Estimates for ideal, clean interfaces

{"formula": "SrSn2As2(0001) (R-3m) on a MoSi2(101) (I4/mmm) substrate", "xc": "estimated r2SCAN+rVV10", "ideal work of separation [J m-2]": 1.07}
{"formula": "C2 Ni5Ge3(100) on P42/mnm IrO2(100)", "xc": "estimated r2SCAN+rVV10", "ideal work of separation [J m-2]": 2.75}
{"formula": "VNi3(101) (I4/mmm) on a ZnAl2Te4(100) (I-4) substrate", "xc": "estimated r2SCAN+rVV10", "remark": "this method failed a lab check: work of separation", "ideal work of separation [J m-2]": 2.22}
{"formula": "B(01-12) (R-3m) on a CaO(100) (Fm-3m) substrate", "xc": "estimated r2SCAN+rVV10", "ideal work of separation [J m-2]": 1.81}
{"formula": "Cmcm YSi(010) on P42/mnm TaO2(100)", "xc": "estimated r2SCAN+rVV10", "ideal work of separation [J m-2]": 1.55}
{"formula": "ZrH2(101) (I4/mmm) on a NbN(10-12) (P-6m2) substrate", "xc": "estimated r2SCAN+rVV10", "ideal work of separation [J m-2]": 3.5}
{"formula": "PdCoO2(01-12) (R-3m) on a PrMg2(110) (Fd-3m) substrate", "xc": "estimated r2SCAN+rVV10", "ideal work of separation [J m-2]": 3.24}
{"formula": "SnO2(100) (P4_2/mnm) on a RbHoSe2(10-14) (R-3m) substrate", "xc": "estimated r2SCAN+rVV10", "ideal work of separation [J m-2]": 0.72}
{"formula": "Fe3Si(110) (Fm-3m) on a CaZrO3(100) (Pnma) substrate", "xc": "estimated r2SCAN+rVV10", "remark": "this method failed a lab check: work of separation", "ideal work of separation [J m-2]": 1.92}
{"formula": "Fm-3m K2Te(111) on P-3c1 Mg4Nb2O9(0001)", "xc": "estimated r2SCAN+rVV10", "ideal work of separation [J m-2]": 0.79}
{"formula": "AuZn(111) (Pm-3m) on a CuAlS2(110) (I-42d) substrate", "xc": "estimated r2SCAN+rVV10", "remark": "this method failed a lab check: work of separation", "ideal work of separation [J m-2]": 1.08}
{"formula": "PrHg(110) (Pm-3m) on a KHoS2(0001) (R-3m) substrate", "xc": "estimated r2SCAN+rVV10", "remark": "this method failed a lab check: work of separation", "ideal work of separation [J m-2]": 0.24}